compound & symmetry & system & method & remark & acceptor ionization energy (0/-1) [eV] \\
\hline
BeSnAs2 & I-42d & Li on Be's site & ML-HSE06 & further charges may be stable & 0.03 \\
In$_2$AsP & R3m, rhombohedral & point defect Mg$_{\mathrm{In}}$ & ML-r2SCAN+rVV10 with HSE06 band edges & further charges may be stable & 0.03 \\
Cu$_3$NbSe$_2$S$_2$ & Cmm2, orthorhombic & point defect Li$_{\mathrm{Nb}}$ & ML-HSE06 & further charges may be stable & 0.73 \\
digallium pentatelluride & I4/m, tetragonal & point defect N$_{\mathrm{Te}}$ & ML-r2SCAN+rVV10 with HSE06 band edges & further charges may be stable & 0.04 \\
GaAl7Te16O44 & P1 & N on O's site & ML-HSE06 & further charges may be stable & 1.23 \\
Zn2Ge2AsP3 & C2 & Cr on Zn's site & ML-DD-RSH-CAM & further charges may be stable & 1.19 \\
GeSbSe & C2/m, monoclinic & point defect V$_{\mathrm{Sb}}$ & ML-r2SCAN+rVV10 with HSE06 band edges & further charges may be stable & 0.14 \\
Ba$_4$Sb$_2$O$_9$ & P6$_3$/m, hexagonal & point defect V$_{\mathrm{O}}$ & ML-r2SCAN with HSE06 band edges & further charges may be stable & 4.18 \\